Formula  Space group  System  Functional  Remark  Result
orthorhombic Y8V9Ni2S7(010) slab  #38  -  ML-r2SCAN meta-GGA  -  work function Φ 3.0 eV
hexagonal TmPtSn  #189  interstitial platinum (Pt_i) diffusion, path: the easiest  ML-r2SCAN on a learned potential's paths  -  diffusion barrier 0.9 eV
rhombohedral KSrSb3Te6(01-12) slab  #146  from the bulk band edges  ML-r2SCAN+rVV10  -  ionization energy 4.8 eV
triclinic Rb14PaCu3Sn7Hg7Te32  #2  -  ML-r2SCAN meta-GGA  -  r2SCAN-calculated ε_inf 7.2
Pnnm PtO2(110) on R-3 ZnGeO3(0001)  -  -  ML-r2SCAN+rVV10 with HSE06 band edges  -  valence band offset (film relative to the substrate) 0.3 eV
bilayer Ta3SI7  -  -  ML-r2SCAN+rVV10  this method failed a lab check  work of separation 0.26 J m⁻²
H in the Rh matrix (T = 550 K)  -  -  ML-r2SCAN meta-GGA  -  segregation free energy at grain boundaries (ΔF_seg) -0.4 eV
hexagonal LiInP(0001) slab  #194  -  ML-r2SCAN meta-GGA  -  ionization energy 3.3 eV